# Output of a DFT surrogate for materials that may not exist (not calculations)

| compound | space group | case | functional | remark | result |
|---|---|---|---|---|---|
| monolayer PdS2 on TiS2 | - | - | ML-r2SCAN+rVV10 | - | unrelaxed work of separation 0.27 J/m² |
| MnY₂O₅ | Cmcm | - | ML-r2SCAN+U | - | shear modulus 61 GPa |
| Nd<sub>2</sub>O<sub>2</sub>(O<sub>2</sub>) | C2/m, monoclinic | (110) surface plane, from the bulk band edges | ML-DFT-r2SCAN | 4f levels left out | ionization potential 4.88 eV |
| LaYAg<sub>6</sub>O<sub>6</sub> | P222<sub>1</sub>, orthorhombic | - | ML-r2SCAN+rVV10 | - | estimated band gap 1.17 eV |
| SmSF(001)/tetragonal PbTiO<sub>3</sub>(100) | - | - | ML-r2SCAN+rVV10 with HSE06 band edges | 4f levels left out | valence offset (film less substrate) -0.68 eV |
| In<sub>2</sub>Ga<sub>3</sub>AgWO<sub>11</sub> | Pm, monoclinic | - | ML-DFT-r2SCAN | - | mean electron effective mass 0.45 electron masses |
| GeS(100) covered by CaI<sub>2</sub>(0001) | - | - | ML-r2SCAN+rVV10 | this method failed a lab check | work of separation 0.22 J/m² |
| Er<sub>2</sub>O<sub>2</sub>Se(01-11)/ZnAl<sub>2</sub>S<sub>4</sub>(100) | - | - | ML-r2SCAN+rVV10 with HSE06 band edges | 4f levels left out | valence offset (film less substrate) 1.29 eV |
| Ti<sub>3</sub>CuPd<sub>3</sub>As<sub>4</sub> | P4/mmm, tetragonal | - | ML-DFT-r2SCAN | - | estimated band gap 0.00 eV |
| amorphous Si62Al27B11 oxynitride with 45% N | - | - | ML-DFT-r2SCAN | a learned potential made the glass | static dielectric constant 6.82 |
| interface of Al<sub>x</sub>Ga<sub>1−x</sub>Sb (x = 0.9375) with In<sub>x</sub>Al<sub>1−x</sub>As (x = 0.875), (001) orientation, at the in-plane lattice constant of In<sub>0.125</sub>Al<sub>0.875</sub>Sb | - | - | ML-HSE06+SOC | this method failed a lab check | electron barrier from the first layer into the second -1.30 eV |
| Zr<sub>5</sub>Au<sub>3</sub>S | Cm, monoclinic | - | ML-DFT-r2SCAN | - | formation energy -0.82 eV per atom |
| Y<sub>2</sub>Ir<sub>5</sub>B<sub>2</sub> | R-3m, rhombohedral | - | ML-DFT-r2SCAN | - | formation energy -0.81 eV per atom |
| Ti(0001)–single-layer Sb<sub>2</sub>Te<sub>3</sub> interface | - | - | ML-r2SCAN+rVV10 | - | unrelaxed work of separation 4.03 J/m² |
| ordered Mg<sub>0.5</sub>Zn<sub>0.5</sub>F<sub>2</sub> | P4/mmm, tetragonal | - | ML-DFT-r2SCAN | - | bulk modulus 118 GPa |
| amorphous zinc-germanium-tellurium-sulfur (12 at.% Zn, 38 at.% Ge, 19 at.% Te and 31 at.% S) | - | - | ML-r2SCAN with HSE06's shift | a learned potential made the glass; this method failed a lab check | estimated Tauc gap 0.82 eV |
| a-Hf<sub>28.3</sub>Ti<sub>3.4</sub>Al<sub>2</sub>O<sub>66.3</sub> | - | - | ML-r2SCAN with HSE06's shift | a learned potential made the glass; this method failed a lab check | estimated Tauc gap 4.40 eV |
| BaInV<sub>2</sub>O<sub>3</sub>N<sub>3</sub> | P1, triclinic | - | ML-DFT-HSE06 | - | electronic permittivity 5.35 |
| Rb3ThAg2Sb4Br27 | R-3m | - | ML-r2SCAN+rVV10 | - | plasma frequency 0.91 eV |
| interface of SrSn<sub>x</sub>Ti<sub>1−x</sub>O<sub>3</sub> (x = 0.75) with K<sub>0.5</sub>Na<sub>0.5</sub>Ta<sub>0.25</sub>Nb<sub>0.75</sub>O<sub>3</sub>, (001) orientation, at the in-plane lattice constant of SrSn<sub>0.75</sub>Ti<sub>0.25</sub>O<sub>3</sub> | - | - | an ML model of a dielectric-dependent hybrid+SOC | this method failed a lab check | hole barrier from the first layer into the second -0.48 eV |
| NiAs on GaN(10-10) | - | - | ML-DFT-r2SCAN | - | interface energy 1.63 J/m² |
| SrSn2O3 | Pnma | - | ML-DFT-r2SCAN | - | formation energy -1.95 eV per atom |
| a-Si<sub>18.5</sub>Y<sub>12</sub>Al<sub>5.8</sub>O<sub>63.7</sub> | - | - | ML-r2SCAN+rVV10 | a learned potential made the glass | density 3.48 g/cm³ |
| Hf2GeSiTe2 | P-4m2 | - | ML-DFT-r2SCAN | - | shear modulus 33.5 GPa |